A fitted model's guesses for real and hypothetical materials:

* Sr₂Pd₂Pt (P1): ML-r²SCAN lowest bulk plasmon energy 8 eV
* Sc₅Pt₄Te (I4/m): ML-r2SCAN+rVV10 lowest bulk plasmon energy 13 eV
* Ti₃Rh₂Zn (R3̄c): ML-r²SCAN lowest bulk plasmon energy 13 eV
* Hf₁₆Ti₈Ga₁₀N₅ (P4̄m2): ML-r²SCAN lowest bulk plasmon energy 17 eV
* Ca₃Mg₂Si₂ (Immm): ML-r²SCAN lowest bulk plasmon energy 12 eV
* Ca₄ZnSi₄Ag (I4): ML-r²SCAN lowest bulk plasmon energy 13 eV
* AlInGa₄ (C2/m): ML-r²SCAN lowest bulk plasmon energy 13 eV
* ScTiInN4 (P42/mnm): ML-r²SCAN lowest bulk plasmon energy 5 eV
* Nb₆RuPt (Pm3̄): ML-r²SCAN lowest bulk plasmon energy 15 eV
* SrSnMg₄ (F4̄3m): ML-r²SCAN lowest bulk plasmon energy 11 eV
* ZrNbAu₂Zn₂ (P3̄m1): ML-r²SCAN lowest bulk plasmon energy 14 eV
* Ca₃Pd₂La₂Cu₄ (Immm): ML-r²SCAN lowest bulk plasmon energy 10 eV
* CaCo7Ni10As2P9 (F-43m): ML-r²SCAN lowest bulk plasmon energy 21 eV
* CeNbB4 (Cmmm): ML-r²SCAN lowest bulk plasmon energy 19 eV
* Ba₂Ga₇Si (P4̄m2): ML-r²SCAN lowest bulk plasmon energy 12 eV
* MgPd₂In₃ (I4₁/amd): ML-r²SCAN lowest bulk plasmon energy 12 eV